At the ML-r2SCAN+rVV10 level, SnY3Tl3S8 [R-3m, rhombohedral] shows a cohesive energy per atom of 4.70 eV per atom.
According to ML-r2SCAN+rVV10, Pd2Ga2Mn2HfF14 [P1, triclinic] has a cohesive energy per atom of 4.65 eV per atom.